crystal, symmetry, theory, static dielectric constant
CuMgGaSe3, Cm, ML-r²SCAN, 9.8
InSb3S6, Cmc21, ML-r2SCAN and r2SCAN+rVV10, 40.6
Ag₂InBS₄, I-4, ML-r²SCAN, 10.0
SrCu₂PdO₄, Ama2, ML-r2SCAN+U and HSE06, 9.8
Ba₃InGa₂Sb₃O₃, P6₃mc, ML-r²SCAN, 15.5
CdSb₄Te₇, P-3m1, ML-r2SCAN and r2SCAN+rVV10, 120
RbAcSnS4, P21/m, ML-HSE, 10.9
GeRuO4, P21/m, ML-r2SCANh, 14.6